Surrogate-model predictions

ML-estimated r2SCAN+rVV10 gives Pbam Bi2Al4O9(010) on P63/mmc LiNbO2(0001) a work of separation of 0.75 J/m^2.
ML-estimated r2SCAN+rVV10 predicts that Pm-3m RuAl(100) covered by Pm-3m NbO(100) has a work of separation of 7.09 J/m^2.
ML-estimated r2SCAN+rVV10 gives Rh(001) on MgB2(10−11) (aluminium diboride structure) (remark: this method has passed no lab check, and failed one on pairs that react) a work of separation of 4.47 J/m^2.
ML-estimated r2SCAN+rVV10 gives Pmmn RuB2(001) on Pm-3m MgAu(100) a work of separation of 3 J/m^2.
ML-estimated r2SCAN+rVV10 gives P4₂/mnm Ti₂N(210) covered by P4/mmm SrNb₄O₆(001) a work of separation of 2.23 J/m^2.
ML-estimated r2SCAN+rVV10 gives P4₂/ncm AuBr(001) covered by Pm-3m MgAu(110) (remark: this method failed a lab check: work of separation) a work of separation of 0.44 J/m^2.
ML-estimated r2SCAN+rVV10 gives Fm-3m Rh(111) on P-421m BaTe3(100) (remark: this method failed a lab check: work of separation) a work of separation of 2.12 J/m^2.
ML-estimated r2SCAN+rVV10 predicts that P42/mnm SnO2(101) on I4/mmm Li2CN2(101) has a work of separation of 1.15 J/m^2.
ML-estimated r2SCAN+rVV10 gives Fm-3m Ir(111) on Pnma NiGe(001) a work of separation of 3.43 J/m^2.
ML-estimated r2SCAN+rVV10 gives P6₃/mmc LiO(10-12) covered by I4/mmm TaNi₂(112) (remark: this method failed a lab check: work of separation) a work of separation of 5.64 J/m^2.
ML-estimated r2SCAN+rVV10 predicts that Fm-3m CoSi2(111) on P-6m2 NbN(10-10) has a work of separation of 2.02 J/m^2.
ML-estimated r2SCAN+rVV10 gives I4/mmm Tb₂O₂Te(103) covered by Fm-3m GeTe(110) a work of separation of 0.58 J/m^2.